ML estimates for known or invented materials (not calculations):

Y2GeNbN5 (Cmc21) by ML-r²SCAN shifted to the HSE06 gap => RI at 589 nm (along c) 3.04
Pt9SiP20 (P21/c) by ML-r²SCAN+rVV10 shifted to the HSE06 gap => RI at 589 nm (along c) 5.00
LaBa3Sb3 (P63/mmc) by ML-r²SCAN+rVV10 shifted to the HSE06 gap => RI at 589 nm (along c) 3.64
Ba2Mg12Ge7 (P-3) by ML-r²SCAN shifted to the HSE06 gap => RI at 589 nm (along c) 5.28
BaLaAgPo2S (Cmcm) by ML-r²SCAN+rVV10 shifted to the HSE06 gap => RI at 589 nm (along c) 3.38
AgErO2 (I41/amd) by ML-r²SCAN shifted to the HSE06 gap => RI at 589 nm (along c) 2.16
CsNaCeCl6 (P-31c) by ML-r²SCAN+rVV10 shifted to the HSE06 gap => RI at 589 nm (along c) 1.70
SrSnTe2 (P4/mmm) by ML-r²SCAN+rVV10 shifted to the HSE06 gap => RI at 589 nm (along c) 4.19
K2CdAu4S4 (Ibam) by ML-r²SCAN shifted to the HSE06 gap => RI at 589 nm (along c) 2.49
LaMg3Sb3 (P21) by ML-r²SCAN+rVV10 shifted to the HSE06 gap => RI at 589 nm (along c) 4.48
ordered Al0.875Ga0.125Sb (Pm) by ML-r²SCAN+rVV10 shifted to the HSE06 gap => RI at 589 nm (along c) 3.88
Sr2CaV2O8 (R-3m) by ML-r²SCAN shifted to the HSE06 gap => RI at 589 nm (along c) 2.02
Tl3CdCl5 (I4/mcm) by ML-r²SCAN+rVV10 shifted to the HSE06 gap => RI at 589 nm (along c) 2.13
Mn2BCr3Se8 (R-3m) by ML-r²SCAN shifted to the HSE06 gap => RI at 589 nm (along c) 3.71
Mg3O2F2 (Pmma) by ML-r²SCAN+U shifted to the HSE06 gap => RI at 589 nm (along c) 1.57
BiSc2CrO6 (R3) by ML-r²SCAN+U shifted to the HSE06 gap => RI at 589 nm (along c) 2.27